ML-r²SCAN+rVV10 gives In96Sn4 metallic glass (remark: a learned potential made the glass) an average coordination number of 5.7.
ML-r²SCAN+rVV10 predicts that a-Ge53Te30Si17 (remark: a learned potential made the glass) has an average coordination number of 3.4.
ML-r²SCAN+rVV10 gives a-Se65Te20As10Sb5 (remark: a learned potential made the glass) an average coordination number of 2.2.
ML-r2SCAN predicts that Ta63B23P14 metallic glass (remark: a learned potential made the glass) has an average coordination number of 11.4.
ML-r²SCAN+rVV10 gives amorphous Nb50Bi18H32 at 2.679 g/cm³ (remark: a learned potential made the glass; the potential biases the coordination) an average coordination number of 6.4.
ML-r2SCAN gives a-B50W35Ta11Mo4 (remark: a learned potential made the glass) an average coordination number of 10.7.
ML-r²SCAN+rVV10 predicts that Ga62C38 metallic glass (mass density 2.759 g cm⁻³) (remark: a learned potential made the glass; the potential biases the coordination) has an average coordination number of 4.2.
ML-r2SCAN predicts that Co66Fe27Nb7 metallic glass (remark: a learned potential made the glass) has an average coordination number of 12.7.
ML-r²SCAN+rVV10 gives a-C60B27Cd13 (mass density 2.450 g cm⁻³) (remark: a learned potential made the glass; the potential biases the coordination) an average coordination number of 3.9.
ML-r²SCAN+rVV10 gives amorphous Sb45Ge21S34 (remark: a learned potential made the glass) an average coordination number of 2.9.
ML-r²SCAN+rVV10 gives amorphous Ge47As13Te35Se5 (remark: a learned potential made the glass) an average coordination number of 3.1.
ML-r2SCAN predicts that amorphous Fe37Ni47Mo16 (remark: a learned potential made the glass) has an average coordination number of 12.5.
ML-r2SCAN gives amorphous Ta61Au30Ti9 (remark: a learned potential made the glass) an average coordination number of 12.4.
ML-r2SCAN gives Zr31Mo30Hf21Ni18 metallic glass (remark: a learned potential made the glass) an average coordination number of 12.5.
ML-r²SCAN+rVV10 predicts that a-S79Ti21 (remark: a learned potential made the glass) has an average coordination number of 3.3.
ML-r²SCAN+rVV10 gives amorphous Ag22Sb17Se61 (remark: a learned potential made the glass) an average coordination number of 3.6.
ML-r2SCAN predicts that Co66B26Zr8 metallic glass (remark: a learned potential made the glass) has an average coordination number of 11.9.
ML-r²SCAN+rVV10 gives a-S66Sb22P12 (remark: a learned potential made the glass) an average coordination number of 2.4.
ML-r²SCAN+rVV10 predicts that amorphous Zn21S39Sb40 (remark: a learned potential made the glass) has an average coordination number of 3.2.
ML-r²SCAN+rVV10 gives a-Nb78H14Si8 (mass density 3.136 g cm⁻³) (remark: a learned potential made the glass; the potential biases the coordination) an average coordination number of 8.4.
ML-r²SCAN+rVV10 predicts that a-Sb48Te39In13 (remark: a learned potential made the glass) has an average coordination number of 3.0.
ML-r²SCAN+rVV10 predicts that a-P44Ta41C15 (mass density 1.925 g cm⁻³) (remark: a learned potential made the glass; the potential biases the coordination) has an average coordination number of 5.2.
ML-r²SCAN+rVV10 predicts that a-B67C33 (mass density 2.656 g cm⁻³) (remark: a learned potential made the glass; the potential biases the coordination) has an average coordination number of 4.8.
ML-r²SCAN+rVV10 predicts that amorphous N39Si36C12H13 at 2.983 g/cm³ (remark: a learned potential made the glass; the potential biases the coordination) has an average coordination number of 3.5.
ML-r²SCAN+rVV10 predicts that a-S67Ge26Te7 (remark: a learned potential made the glass) has an average coordination number of 2.5.
ML-r2SCAN gives Mo76Cu14Fe10 metallic glass (remark: a learned potential made the glass) an average coordination number of 12.8.
ML-r2SCAN predicts that a-Si82P10Ni8 (remark: a learned potential made the glass) has an average coordination number of 6.1.
ML-r2SCAN predicts that amorphous Fe77P10Co8B5 (remark: a learned potential made the glass) has an average coordination number of 12.4.
ML-r²SCAN+rVV10 predicts that a-C51H28Si21 (mass density 2.415 g cm⁻³) (remark: a learned potential made the glass; the potential biases the coordination) has an average coordination number of 3.8.
ML-r²SCAN+rVV10 predicts that amorphous C82B8Si3N7 at 3.133 g/cm³ (remark: a learned potential made the glass; the potential biases the coordination) has an average coordination number of 3.7.
ML-r2SCAN predicts that Nb74Zr26 metallic glass (remark: a learned potential made the glass) has an average coordination number of 12.7.
ML-r²SCAN+rVV10 predicts that amorphous Sb16Nb13Se44Te27 (remark: a learned potential made the glass) has an average coordination number of 2.9.